# Approximate values from a learned model for known or invented materials (not simulated directly)

Q: What does ML-r²SCAN, quasi-harmonic to first order give for MnCu$_2$Sb$_2$Pd$_{10}$Pt$_5$ (#164)?
A: The average linear CTE at 300 K (r2SCAN) is 12.1 ppm/°C.

Task: estimate the ML-r²SCAN+rVV10 with HSE06 band edges result for cubic Ge(110) with a rhombohedral KLaO$_2$(10$\bar{1}$4) overlayer.
Answer: VBM of KLaO$_2$ relative to Ge -2.30 eV

Task: estimate the ML-DFT (PBEsol) result for the (20$\bar{2}$1) surface of ditungsten nitride (#186).
Answer: E$_{surf}$ 3.11 J/m2

Q: What does ML-r²SCAN+rVV10 give for Rb2WAs2S6 (P-3) (remark: without LO-TO splitting)?
A: The highest-frequency Γ mode without LO–TO splitting is 425 cm^-1.

Q: What does ML-r²SCAN+rVV10 give for As2S3 (C2/m)?
A: The heat of formation is -0.11 eV atom⁻¹.

Task: estimate the ML-HSE06 + spin-orbit coupling result for the AlGaN (6.25% Al)/In$_{0.1875}$Al$_{0.3125}$Ga$_{0.5}$N heterojunction, (10$\bar{1}$0) orientation, at the in-plane lattice constant of ZnO (remark: this method failed a lab check).
Answer: VBM of Al$_{0.0625}$Ga$_{0.9375}$N relative to In$_{0.1875}$Al$_{0.3125}$Ga$_{0.5}$N 0.02 eV

Task: estimate the ML-r²SCAN+rVV10 result for non-crystalline Zr$_{0.59}$Ca$_{0.41}$O$_{0.9}$N$_{0.46}$ (remark: a learned potential made the glass).
Answer: tensile modulus 107 GPa

Q: What does ML-HSE06 hybrid DFT give for the point defect $\mathrm{V_{S}}$ in As$_6$S$_5$ (#1) (remark: further charges may be stable)?
A: The (-/0) level relative to the valence band maximum is 1.99 eV.

Task: estimate the ML-r2SCAN meta-GGA result for Hf$_8$VPd$_{12}$N$_3$ (hafnium vanadium palladium nitride) (#164).
Answer: modulus of rigidity (G) 65 GPa

Task: estimate the ML-r²SCAN with HSE06 band edges result for the point defect $\mathrm{Li_{Sr}}$ in delta-strontium metasilicate (remark: further charges may be stable).
Answer: (-/0) level relative to the valence band maximum 1.65 eV

Task: estimate the ML-r²SCAN+rVV10 result for amorphous Si78Cu22 oxynitride with 16% N (remark: a learned potential made the glass).
Answer: tensile modulus 84 GPa

Q: What does ML-r2SCAN meta-GGA give for La$_8$Ir$_{24}$Ge$_{15}$Si (#35)?
A: The modulus of rigidity (G) is 88 GPa.